Machine-learning estimates, not calculations

estimated r2SCAN+rVV10 predicts that Pm-3m UO3(100) on C2/c Ba2ZnO3(001) has an ideal work of separation (W_sep) of 1.7 J/m^2.